{"formula": "Co5Pt2", "sg": "C2/m", "case": "(11-2) surface plane", "xc": "ML-r²SCAN", "E_vac − E_F [eV]": 5.02}
{"formula": "FeScTeO6", "sg": "P312", "case": "(0001) surface", "xc": "ML-r2SCAN+rVV10", "γ_surf [J/m^2]": 1.18}
{"formula": "Cd(0001)/baddeleyite-structured ZrO2(−111) interface", "xc": "ML-r2SCAN+rVV10 with HSE06 band edges", "Schottky barrier Φ_n [eV]": 1.08}
{"formula": "LiTi2Te4", "sg": "P-3m1", "case": "(0001) surface", "xc": "ML-r2SCAN+rVV10", "E_vac − E_F [eV]": 4.95}